Machine-learning estimates for materials that may not exist (not first-principles results)

ML-r2SCAN+rVV10 with HSE06 band edges predicts that I222 Ag2BaSnSe4(100) on I-42d CuGaS2(101) has a valence offset (film less substrate) of 0.78 eV. ML-DFT (PBEsol) gives Co₂RhRuSi₄(101̄1) (P3) a work function of 4.88 eV.